Machine-learning estimates, not calculations

Calculations on BaSb2O6(11-20) (P-31m)/BaTiO3(100) (Amm2) with surrogate r2SCAN+rVV10 yield a work of separation of 1.14 J/m².

Calculations on Sr2GeSe4(010) (Ama2)/RbTmO2(10-14) (R-3m) with surrogate r2SCAN+rVV10 yield a work of separation of 0.64 J/m².

Calculations on P213 PtAl(110) on P63/mcm Hf5Si3(10-10) with surrogate r2SCAN+rVV10 yield a work of separation of 4.23 J/m².

Calculations on P63/mcm Sc5Si3(0001) on Pm-3m MgAu(111) with surrogate r2SCAN+rVV10 yield a work of separation of 3 J/m².

Calculations on Nd(0001) (P63/mmc)/YH2(111) (Fm-3m) with surrogate r2SCAN+rVV10 yield a work of separation of 1.73 J/m².

With surrogate r2SCAN+rVV10, we obtain for ZnS(111)B (F-43m)/BaMg2As2(0001) (P-3m1) a work of separation of 1.13 J/m².

With surrogate r2SCAN+rVV10, we obtain for Fm-3m SrO(100) on Fd-3m Co3O4(100) a work of separation of 1.74 J/m².

With surrogate r2SCAN+rVV10, we obtain for Pnnm Zr2Se(100) on P4/mmm CoPt(001) a work of separation of 3.68 J/m².